Estimated by a model fitted to DFT

tetragonal TiH2 (101) grown on cubic GaP (100) | ML-estimated r2SCAN+rVV10 (remark: this method failed a lab check: work of separation) | work of separation per unit area: 1.71 J m-2
cubic PdCu3 (110) grown on cubic ScAuSn (110) | ML-estimated r2SCAN+rVV10 (remark: this method failed a lab check: work of separation) | work of separation per unit area: 3.06 J m-2
orthorhombic Sb2Se3 (100) grown on orthorhombic InS (010) | ML-estimated r2SCAN+rVV10 | work of separation per unit area: 0.39 J m-2
Pbcn FeAl3Si2(110) on Fm-3m Al(111) | ML-estimated r2SCAN+rVV10 | work of separation per unit area: 2.08 J m-2